Estimates for ideal, clean interfaces

* monoclinic Ni₃Sn₄(001) on a cubic LaRu₂(100) substrate: estimated r2SCAN+rVV10 work per unit area to separate the interface into two free surfaces 2.7 J/m²
* I4/mcm Fe2B(211) on F-43m ErAuSn(110): estimated r2SCAN+rVV10 (remark: this method failed a lab check: work of separation) work per unit area to separate the interface into two free surfaces 2.74 J/m²
* cubic LaPt₂(110) on a hexagonal TaSi₂(101̄0) substrate: estimated r2SCAN+rVV10 work per unit area to separate the interface into two free surfaces 2.89 J/m²
* 1T'-MoTe₂(001) on a chalcopyrite AgGaTe₂(101) substrate: estimated r2SCAN+rVV10 (remark: this method failed a lab check: work of separation) work per unit area to separate the interface into two free surfaces 0.24 J/m²
* R-3m MgB9N(0001) on F-43m InSb(111)A: estimated r2SCAN+rVV10 work per unit area to separate the interface into two free surfaces 0.96 J/m²
* cubic Ba₃SnO(111) on a hexagonal Pr(0001) substrate: estimated r2SCAN+rVV10 work per unit area to separate the interface into two free surfaces 1.54 J/m²
* orthorhombic YGe(010) on an orthorhombic NiGe(101) substrate: estimated r2SCAN+rVV10 work per unit area to separate the interface into two free surfaces 2.64 J/m²
* orthorhombic CuTe(001) on an orthorhombic SrZnO₂(001) substrate: estimated r2SCAN+rVV10 (remark: this method failed a lab check: work of separation) work per unit area to separate the interface into two free surfaces 0.46 J/m²
* A15 Nb₃Au(110) on an orthorhombic Gd₃GaO₆(110) substrate: estimated r2SCAN+rVV10 (remark: this method failed a lab check: work of separation) work per unit area to separate the interface into two free surfaces 2.84 J/m²
* orthorhombic ScGe(010) on a tetragonal Dy₂O₂Te(101) substrate: estimated r2SCAN+rVV10 (remark: this method failed a lab check: work of separation) work per unit area to separate the interface into two free surfaces 1.25 J/m²
* I4/mcm Zr2Ni(101) on Fm-3m HoS(100): estimated r2SCAN+rVV10 work per unit area to separate the interface into two free surfaces 1.92 J/m²
* cubic ThN(111) on a trigonal Sc₂C(011̄1) substrate: estimated r2SCAN+rVV10 work per unit area to separate the interface into two free surfaces 2.24 J/m²